Values estimated by a neural network (not calculations)

1. RuSiO$_6$ (P-42$_1$m, no. 113), Ru vacancy, under the most favorable growth conditions for the defect: ML-r2SCAN with HSE06 band edges (remark: further charges may be stable) defect formation energy E^f for a mid-gap Fermi level 5.46 eV
2. SrGaON (Pca2$_1$, no. 29), H interstitial defect, under the most favorable growth conditions for the defect: ML-r2SCAN with HSE06 band edges (remark: further charges may be stable) defect formation energy E^f for a mid-gap Fermi level 0.65 eV
3. Cs$_3$Ag$_3$As$_2$ (R-3m, no. 166), As vacancy, under the most favorable growth conditions for the defect: ML-r2SCAN with HSE06 band edges (remark: further charges may be stable) defect formation energy E^f for a mid-gap Fermi level 1.28 eV
4. K2VO2S (Cmcm), Sr on K's site, in the growth that favours it most: ML-r2SCAN with HSE06 band edges (remark: further charges may be stable) defect formation energy E^f for a mid-gap Fermi level 0.28 eV
5. YGG (Y$_3$Ga$_5$O$_{12}$), substitutional Pt impurity at the Ga site, under the most favorable growth conditions for the defect: ML-r2SCAN with HSE06 band edges (remark: further charges may be stable) defect formation energy E^f for a mid-gap Fermi level 0.43 eV
6. Si$_5$O(PO$_4$)$_6$ (R-3, no. 148), substitutional Ge impurity at the O site, under the most favorable growth conditions for the defect: ML-r2SCAN with HSE06 band edges (remark: further charges may be stable) defect formation energy E^f for a mid-gap Fermi level 4.37 eV
7. LuTaO$_4$ (P2/c, no. 13), substitutional Zr impurity at the Lu site, under the most favorable growth conditions for the defect: ML-r2SCAN with HSE06 band edges (remark: further charges may be stable) defect formation energy E^f for a mid-gap Fermi level -1.25 eV
8. ZnGeAsP (I2$_1$2$_1$2$_1$, no. 24), substitutional Li impurity at the Zn site, under the most favorable growth conditions for the defect: ML-r2SCAN with HSE06 band edges (remark: further charges may be stable) defect formation energy E^f for a mid-gap Fermi level 0.21 eV
9. Lu$_2$ZrO$_5$ (Cmcm, no. 63), substitutional Nb impurity at the Zr site, under the most favorable growth conditions for the defect: ML-r2SCAN with HSE06 band edges (remark: further charges may be stable) defect formation energy E^f for a mid-gap Fermi level -0.02 eV
10. BiIn$_2$GaS$_6$ (P2$_1$/m, no. 11), substitutional Sn impurity at the Ga site, under the most favorable growth conditions for the defect: ML-r2SCAN+rVV10 with HSE06 band edges (remark: further charges may be stable) defect formation energy E^f for a mid-gap Fermi level 0.38 eV
11. CaGa$_2$Se$_2$S$_2$ (Cccm, no. 66), Se vacancy, under the most favorable growth conditions for the defect: ML-r2SCAN with HSE06 band edges (remark: further charges may be stable) defect formation energy E^f for a mid-gap Fermi level 1.97 eV
12. Y3Sc2In5Se5S5 (I-4), Se on Y's site, in the growth that favours it most: ML-r2SCAN+rVV10 with HSE06 band edges (remark: further charges may be stable) defect formation energy E^f for a mid-gap Fermi level 1.19 eV
13. Cs$_2$Te$_3$ (Cmc2$_1$, no. 36), substitutional N impurity at the Te site, under the most favorable growth conditions for the defect: ML-r2SCAN+rVV10 with HSE06 band edges (remark: further charges may be stable) defect formation energy E^f for a mid-gap Fermi level 3.84 eV
14. NaTlMg$_6$S$_8$ (Fm-3m, no. 225), S self-interstitial, under the most favorable growth conditions for the defect: ML-r2SCAN+rVV10 with HSE06 band edges (remark: further charges may be stable) defect formation energy E^f for a mid-gap Fermi level 1.90 eV
15. BeO (P4$_2$/mnm, no. 136), substitutional C impurity at the O site, under the most favorable growth conditions for the defect: ML-r2SCAN with HSE06 band edges (remark: further charges may be stable) defect formation energy E^f for a mid-gap Fermi level 4.84 eV
16. Zn$_3$Te$_2$S (Cc, no. 9), Te antisite on the S site, under the most favorable growth conditions for the defect: ML-r2SCAN+rVV10 with HSE06 band edges (remark: further charges may be stable) defect formation energy E^f for a mid-gap Fermi level -0.03 eV